MnO5Te2 (Pbcn), Mn–Te exchange defect, charge: 0 | ML-r2SCAN+U | antisite pair formation energy (nearby sites): 1.84 eV